C6H12Te2O2S (P-1) / ML-r2SCAN+rVV10 / longitudinal sound speed: 2.8 km/s
La6As5Se (C2/m) / ML-r2SCAN+rVV10 / longitudinal sound speed: 4.6 km/s
Y4CuTe3 (Cmmm) / ML-r2SCAN+rVV10 / longitudinal sound speed: 4.1 km/s
Ba4NTe (C2/c) / ML-r2SCAN+rVV10 / longitudinal sound speed: 2.4 km/s
Ca9Ag6Sn4Te2As12 (P312) / ML-r2SCAN+rVV10 / longitudinal sound speed: 4.0 km/s
Sc10Al2Br15 (P-1) / ML-r2SCAN+rVV10 / longitudinal sound speed: 3.4 km/s
Ta2CrMnC3 (Cm) / ML-DFT-r2SCAN / longitudinal sound speed: 6.1 km/s
Ba5VCu5MoW8 (P4/mmm) / ML-DFT-r2SCAN / longitudinal sound speed: 3.3 km/s
CsNiPSe4 (P42/mnm) / ML-r2SCAN+rVV10 / longitudinal sound speed: 2.4 km/s
SnN3 (R-3m) / ML-DFT-r2SCAN / longitudinal sound speed: 5.0 km/s
CaLa5Se6 (C2/m) / ML-r2SCAN+rVV10 / longitudinal sound speed: 4.4 km/s
Ni2Mn (Immm) / ML-DFT-r2SCAN / longitudinal sound speed: 5.9 km/s
NdIrGe (I41md) / ML-DFT-r2SCAN / longitudinal sound speed: 4.0 km/s
Na3AlN2 (Ia-3) / ML-DFT-r2SCAN / longitudinal sound speed: 7.4 km/s
CdIn2Te2Se2 (P-1) / ML-r2SCAN+rVV10 / longitudinal sound speed: 2.9 km/s
Ta3RuSn2C (Fd-3m) / ML-DFT-r2SCAN / longitudinal sound speed: 5.2 km/s
AlSnO2N (P63cm) / ML-DFT-r2SCAN / longitudinal sound speed: 7.7 km/s
ErAs6S8 (R-3) / ML-DFT-r2SCAN / longitudinal sound speed: 2.9 km/s
BaCu4S10 (R3m) / ML-DFT-r2SCAN / longitudinal sound speed: 4.9 km/s
Nb9Sb3Te8Mo4S24 (Imm2) / ML-r2SCAN+rVV10 / longitudinal sound speed: 3.8 km/s
V2Co3Ga2 (R-3m) / ML-DFT-r2SCAN / longitudinal sound speed: 5.9 km/s
Ca3V4Ga3GeC15 (F-43m) / ML-DFT-r2SCAN / longitudinal sound speed: 8.2 km/s
VCrCu (P4mm) / ML-DFT-r2SCAN / longitudinal sound speed: 5.5 km/s
TmPtGa (Pnma) / ML-DFT-r2SCAN / longitudinal sound speed: 3.8 km/s